According to ML-r2SCAN meta-GGA, AlSc3C2 [P63/mmc, hexagonal] (remark: without LO-TO splitting) has a highest phonon wavenumber at q = 0 (without LO–TO splitting) of 566 1/cm.

According to ML-r2SCAN with hybrid band edges, amorphous Ti0.8Nd0.2O1.9 on monolayer WSe2 (remark: a learned potential made the glass; this method failed a lab check; 4f levels left out) has an electron barrier from WSe2 into Ti0.8Nd0.2O1.9 of 0.24 eV.

At the ML-r2SCAN meta-GGA level, the AlGaSb2(110)–Ru interface shows an areal energy density of the interface of 0.92 J/m².

According to ML-HSE06 hybrid DFT, Sn6In3Ca2LiF36 [P21, monoclinic] has a high-frequency dielectric constant of 2.11.

According to ML-r2SCAN+rVV10, a neutral Tl vacancy in TlIn5Se7 [P21/m] (Tl-rich) has a formation energy E_f of 1.12 eV.

According to ML-r2SCAN+U, Al2GaScO6 [R3, rhombohedral] has a predicted E_gap of 5.38 eV.

At the ML-r2SCAN+rVV10 with HSE06 band edges level, Pm-3m TiRu(111) on C2/m Sb2AsS2(20-1) (remark: this method failed a lab check) shows a barrier height ΦBn of 0.26 eV.

According to ML-RPBE, the AlMn3(1 1 1) surface [Pm-3m, cubic] has a H adsorption energy (RPBE) of -0.64 eV.

According to ML-r2SCAN with HSE06 band edges, the InGaP2(110)–ErH2 interface (remark: this method failed a lab check; 4f levels left out) has a barrier height ΦBn of 0.62 eV.

At the ML-r2SCAN+rVV10 level, bilayer ThGeS4 (remark: this method failed a lab check) shows a work of separation of 0.292 J/m².

According to ML-r2SCAN meta-GGA, the Cu2Y2Si(1 1 -2) surface [C2/c, monoclinic] has a surface energy γ of 1.24 J/m².

According to ML-r2SCAN with hybrid band edges, a film of Ti0.6P0.4O2.2 on monolayer MoS2 (remark: a learned potential made the glass; this method failed a lab check) has an electron barrier from MoS2 into Ti0.6P0.4O2.2 of 0.68 eV.